{"compound": "La3Ag2Al4", "space_group": "P42/mmc", "method": "ML-DFT-r2SCAN", "interband part of Im ε(ω) at a photon energy of 1 eV": 35.8}
{"compound": "Y2Ag3Sn4P", "space_group": "P-4m2", "method": "ML-DFT-r2SCAN", "interband part of Im ε(ω) at a photon energy of 1 eV": 37.6}
{"compound": "Al2Ir2NiCrSc2", "space_group": "P-4m2, tetragonal", "method": "ML-DFT-r2SCAN", "interband part of Im ε(ω) at a photon energy of 1 eV": 28.7}
{"compound": "VRh5Sr2B2", "space_group": "P4/mbm, tetragonal", "method": "ML-DFT-r2SCAN", "interband part of Im ε(ω) at a photon energy of 1 eV": 29.0}